Estimated by a model fitted to DFT

| compound | theory | remark | work of separation W_sep [J/m^2] |
|---|---|---|---|
| NbN(100) (Fm3̄m)/BaAu₂O₄(101) (I4₁/a) | ML-estimated r2SCAN+rVV10 | this method failed a lab check: work of separation | 1.3 |
| La(0001) (P6₃/mmc)/TaRu(101) (P4/mmm) | ML-estimated r2SCAN+rVV10 | - | 3 |
| P-6m2 WC(10-10) on Im-3m W(110) | ML-estimated r2SCAN+rVV10 | - | 6 |
| P63/mmc La(0001) on Fm-3m Ir2P(110) | ML-estimated r2SCAN+rVV10 | - | 3.7 |